These calculated values have been blurred a little, so none is exact.

Estimated conduction-band offset (CuInS2 minus SrTa2O6) for tetragonal CuInS2 (110)/α-SrTa2O6 (001) (approximate r2SCAN+rVV10 with HSE06 band edges): -1.7 eV.
Property: conduction-band offset (InAs0.0625P0.9375 minus In0.4375Ga0.5625As); system: the Ga0.5625In0.4375As–InP0.9375As0.0625 heterointerface, coherently strained to (110)-oriented In0.9375Ga0.0625P; approximate HSE06 + SOC value: 0.1 eV.
If you need the highest TS energy among impurity hops for vacancy-assisted diffusion of substitutional oxygen on sulfur sites in zinc-blende ZnS (+2 charge state), approximate r2SCAN meta-GGA gives 2.03 eV.
In approximate r2SCAN meta-GGA, the ΔG_seg at grain boundaries associated with Nb-doped Ti at 600 K is about -0.43 eV.
For diffusion of interstitial potassium in monoclinic HfO2 (+1 charge state), we find the approximate r2SCAN meta-GGA upper-bound estimate of the three-dimensional migration energy barrier to be 3.1 eV.
If approximate HSE06 hybrid DFT is used for Mg on Si's site next to O on C's site in 4H-SiC (P63mc), the resulting charge-state transition level (−/0) referenced to the VBM is about 3.66 eV.
For a system consisting of O-doped Ru at 400 K, the approximate r2SCAN meta-GGA ΔG_seg at grain boundaries is about -1.33 eV.
If approximate r2SCAN meta-GGA is used for S substituting for Ge or Si at the Ge/Si(001) heterointerface (areal density 1.69 × 10¹⁴ cm⁻²), the resulting partition energy ΔE_part (in Ge relative to in Si) is 0.12 eV.
The approximate HSE06 hybrid DFT result for the energy for Ge-site substitution in the second atomic layer of Ge with respect to the main interfacial site of Mg substituting for Ge or Si at the Ge/Si(110) heterointerface (areal density 1.59 × 10¹⁴ cm⁻²) is -0.05 eV.
Checked the approximate HSE06 hybrid DFT association energy (neutral defects, energy cost of separating the pair) for a carbon–boron defect pair (C_Si–B_Si) in beta-Si3N4 and got about 0.8 eV.
The approximate r2SCAN+rVV10 with HSE06 band edges functional places the valence-band offset (MoSi2N4 minus MoSeTe) for MoSeTe on MoSi2N4 (remark: this method failed a lab check: barrier for holes) at -1.60 eV.
